Estimated by a model fitted to DFT

2H-WS2 (space group P63/mmc), Cl_S substitutional defect adjacent to the Al-on-W substitution by estimated HSE06 (remark: shallow levels aren't counted) -> -1/-2 level, VBM-referenced 0.55 eV
diamond, interstitial C next to interstitial Mn by ML-estimated HSE06 (remark: shallow levels aren't counted) -> transition level for 0/-1 relative to the VBM 4.21 eV